Estimates from a network trained on simulations for known or invented materials (not simulated directly).

[ML-r2SCAN+rVV10] SrIn2O4 (C2/m): vibrational free energy (200 K) = 42.2 meV/atom
[ML-DFT (r2SCAN)] TaZr2Ge2 (No. 139): reflectance (450 nm) = 47.4 %
[ML-DFT (r2SCAN)] Ni2BiSi (No. 11): elastic constant (C11) = 162 GPa
[ML-r2SCAN with HSE06's shift] amorphous zinc tin gallium oxide (Sn/(Zn+Sn+Ga) = 0.37, Ga/(Zn+Sn+Ga) = 0.06) (remark: a learned potential made the glass; this method failed a lab check): refractive index at 633 nm = 2.062
[ML-optB88-vdW] ordered AgZnGe0.5Si0.5Te3 (No. 4): density = 5.60 g/cm³
[ML-r2SCAN+rVV10] Ba2Pd3AuBi4 (No. 115): reflectance (550 nm) = 41.2 %
[ML-DFT (r2SCAN)] Ti6Pt7Ga16 (Fm-3m): states at Fermi level with spin-orbit coupling = 0.320 per eV per atom
[ML-DFT (r2SCAN)] FeNiSn (No. 11): lead of parallel spins over the best other order = -4 meV per magnetic atom